Rough figures, taken from calculations and perturbed at random.

For the oxygen-vacancy pair (O_N–Va_Si) in β-trisilicon tetranitride (remark: the host may rearrange around O_N–v_Si(0); O_N–v_Si can rearrange into a lower defect; the host may rearrange around O_N(0); v_Si can rearrange into a lower defect), approximate HSE06 gives the binding energy (positive if they attract) (between neutral defects) as about 5.2 eV.
The value we adopt for the approximate HSE06 binding energy (positive if they attract) (between neutral defects) of the aluminum-vacancy pair (Al_Ge–Va_Ge) in germanium-I (remark: Al_Ge–v_Ge(-2) may not be converged) is about 0.96 eV.
Checked the approximate HSE06 binding energy (positive if they attract) (between neutral defects) for the silicon-vacancy pair (Si_B–Va_B) in h-boron nitride (remark: v_B can rearrange into a lower defect) and got about 3.94 eV.
At the approximate HSE06 level, the binding energy (positive if they attract) (between neutral defects) for the carbon-sodium pair (C_Si–Na_i) in c-elemental silicon (remark: the host may rearrange around C_Si–Na_i(0)) is -0.3 eV.
The binding energy (positive if they attract) (between neutral defects) for the yttrium-yttrium pair (Y_La–Y_La) in hexagonal lanthanum sesquioxide, according to approximate HSE06, is about -0.44 eV.
We report the approximate HSE06 binding energy (positive if they attract) (between neutral defects) for the gallium-magnesium pair (Ga_Zr–Mg_Zr) in m-zirconium(IV) oxide (remark: the host may rearrange around Ga_Zr–Mg_Zr(0)) as about 1.22 eV.
For reference, the approximate HSE06 binding energy (positive if they attract) (between neutral defects) for the lanthanum-strontium pair (La_Hf–Sr_Hf) in ordered Hf0.5Zr0.5O2 (Pc, No. 7, an ordered alloy) is about -0.25 eV.
Approximate HSE06 binding energy (positive if they attract) (between neutral defects) for the carbon-tellurium pair (C_As–Te_As) in cubic gallium monoarsenide: about 2.33 eV.
The approximate HSE06 result for the binding energy (positive if they attract) (between neutral defects) of the carbon-vacancy pair (C_O–Va_O) in monoclinic hafnium(IV) oxide is about 3.5 eV.
